Estimates for ideal, clean interfaces

ML-r2SCAN+rVV10 run on Co₂FeAl(100)/NbIr(110) interface finished: work of separation = 6.13 J/m²
ML-r2SCAN+rVV10 run on SrNb₄O₆(001)/CaPtF₆(112̄0) interface (remark: this method failed a lab check: work of separation) finished: work of separation = 3.28 J/m²
ML-r2SCAN+rVV10 run on PrPt₂(110)/Nb(100) interface finished: work of separation = 4.04 J/m²
ML-r2SCAN+rVV10 run on Rh(111)/YP(100) interface finished: work of separation = 2.94 J/m²
ML-r2SCAN+rVV10 run on ThNi₂(101̄0)/SrZn₂P₂(101̄1) interface (remark: this method failed a lab check: work of separation) finished: work of separation = 2.13 J/m²
ML-r2SCAN+rVV10 run on Pd₄Se(100)/DyCl₃(021) interface (remark: this method failed a lab check: work of separation) finished: work of separation = 0.65 J/m²
ML-r2SCAN+rVV10 run on NbGa₃(112)/NbAs(001) interface finished: work of separation = 3.95 J/m²
ML-r2SCAN+rVV10 run on Hf₃AlN(021)/Cu₂MgSiSe₄(010) interface (remark: this method failed a lab check: work of separation) finished: work of separation = 1.91 J/m²
ML-r2SCAN+rVV10 run on Ni₂Si(001)/HfGe₂(001) interface finished: work of separation = 3.27 J/m²
ML-r2SCAN+rVV10 run on YbIn(111)/Cu(100) interface finished: work of separation = 2.59 J/m²
ML-r2SCAN+rVV10 run on MoP₂(111)/Ta(110) interface finished: work of separation = 4.46 J/m²
ML-r2SCAN+rVV10 run on P21/m NbSe3(001) on I4/mmm Ba2ZnN2(101) (remark: this method failed a lab check: work of separation) finished: work of separation = 0.68 J/m²
ML-r2SCAN+rVV10 run on Bi₄Se₃(0001)/rhombohedral Al₂O₃(0001) interface (remark: this method failed a lab check: work of separation) finished: work of separation = 0.54 J/m²
ML-r2SCAN+rVV10 run on Bi₂Ru₂O₇(111)/NbPd₃(101) interface finished: work of separation = 4.24 J/m²
ML-r2SCAN+rVV10 run on Cu₁₅Si₄(100)/TaC(100) interface finished: work of separation = 2.32 J/m²
ML-r2SCAN+rVV10 run on TiRe(110)/BaPd(010) interface finished: work of separation = 1.96 J/m²
ML-r2SCAN+rVV10 run on Pd₂Ge(101̄0)/TiSb₂(101) interface finished: work of separation = 2.15 J/m²
ML-r2SCAN+rVV10 run on Cu₁₅Si₄(100)/MgSb₂O₆(100) interface (remark: this method failed a lab check: work of separation) finished: work of separation = 1.88 J/m²
ML-r2SCAN+rVV10 run on Lu₂Ti₂O₇(100)/SiO₂(001) [P4₁2₁2] interface finished: work of separation = 2.34 J/m²
ML-r2SCAN+rVV10 run on Fd-3m TiW(110) [bcc (110)] on Pm-3m LiTl(100) finished: work of separation = 2.24 J/m²
ML-r2SCAN+rVV10 run on Fm-3m Ac(111) on I4/mmm Mn2Au(001) finished: work of separation = 2.36 J/m²
ML-r2SCAN+rVV10 run on HoN(100)/tetragonal HfO₂(001) interface finished: work of separation = 1.64 J/m²
ML-r2SCAN+rVV10 run on Pt(110)/Ba₃As₂O₈(0001) interface (remark: this method failed a lab check: work of separation) finished: work of separation = 0.75 J/m²
ML-r2SCAN+rVV10 run on Ru₂Si(010)/CaTi₂O₄(001) interface finished: work of separation = 2.26 J/m²